At the ML-r2SCAN+U level, Ni₂MnSnO₆ in R3 (remark: without LO-TO splitting) shows a highest phonon wavenumber at q = 0 (without LO–TO splitting) of 673 1/cm.
According to ML-r²SCAN, K2PrSbS4 in P2/c (remark: 4f levels left out) has an estimated VBM–CBM gap of 1.77 eV.
At the ML-r²SCAN level, CaZn₂Ga₂ in I4/mmm shows a compression modulus of 67 GPa.
At the ML-r2SCAN+rVV10 with HSE06 band edges level, the polar orthorhombic hafnia-type ZrO₂(210)–Bi(0001) interface shows an n-type SBH of 2.22 eV.
At the ML-r²SCAN level, the (11̄0) surface plane of Sr₁₆CuTi₃O₂₄ in P1̄ shows an ionization energy of 3.85 eV.
At the ML-r²SCAN level, Ti₅Zn₄Ge in Pmmm shows a heat of formation of -0.33 eV/atom.
At the ML-r²SCAN level, Mn₂MoC in R3̄m shows a heat of formation of 0.05 eV/atom.
According to ML-r²SCAN, Pt₉GeSn₂ in R3m has a plasma frequency of 2.05 eV.
According to ML-r2SCAN+rVV10, Ba4GaN in C2/m has a modulus of elasticity in shear of 5.6 GPa.
At the ML-r²SCAN level, Hg₂SnGeP₄ in I4̄ shows an ion-clamped dielectric constant of 15.0.
At the ML-r2SCAN with hybrid band edges level, amorphous Tb0.9Sc0.1O0.91N0.39 on 4H-SiC (remark: a learned potential made the glass; this method failed a lab check; 4f levels left out) shows an electron tunneling barrier of -0.35 eV.
At the ML-r2SCAN with HSE06 band edges level, Cl_{S} in Ag₂GaBS₄ in I4̄ (under the most favorable growth conditions for the defect) (remark: further charges may be stable) shows a formation energy for EF in the middle of the band gap of 1.43 eV.